Estimated by a model fitted to DFT

According to ML-estimated HSE06 hybrid DFT, Sc(Hf)–Ni(i) in HfO2 (Pca2_1, no. 29) has a binding energy (energy released on pairing) for Sc(Hf) (q = -1) + Ni(i) (q = +1) → (Sc(Hf)-Ni(i)) (q = 0) of 0.49 eV.